Machine-learning estimates, not calculations

{"formula": "SrSn(111) [Cmcm]/Hf2Ge(101) [I4/mcm]", "xc": "surrogate r²SCAN+rVV10", "work of separation (WoS) [J/m²]": 1.6}
{"formula": "P6/mmm TiB2(0001) on Im-3m Fe(111)", "xc": "surrogate r²SCAN+rVV10", "work of separation (WoS) [J/m²]": 4.9}